Estimates from a network trained on simulations for materials that may not exist:

When CdGaAsSe (space group R3m) is calculated with ML-r²SCAN and r²SCAN+rVV10, the ε(0) is 12.
When Mg3BaTe4 (space group P-43m) is calculated with ML-HSEsol, the ε(0) is 8.
When Ba3SrS4 (space group Cmmm) is calculated with ML-HSEsol, the ε(0) is 13.
When Cs2AgTaS4 (space group Fddd) is calculated with ML-HSEsol, the ε(0) is 6.3.
We ran ML-r²SCAN on NaRbBeF4 (space group Pnma) and found that its ε(0) is 5.4.
We ran ML-r²SCAN+U, with HSE06's ε∞ on NdFeO3 (space group P63cm) and found that its ε(0) is 17.
We ran ML-r²SCAN on Sr4ZrO6 (space group R-3c) and found that its ε(0) is 21.
We ran ML-r²SCAN on Sc2TiO5 (space group Cmcm) and found that its ε(0) is 20.